Q: What does ML-r2SCAN give for AuGeSc (P6̄2m)?
A: The estimated bandgap is 0.00 eV.

Q: What does ML-r²SCAN+rVV10 with HSE06 band edges give for cubic CdS(110)/cubic Cs₂PbCl₆(100)?
A: The E_v(CdS) - E_v(Cs₂PbCl₆) is 1.28 eV.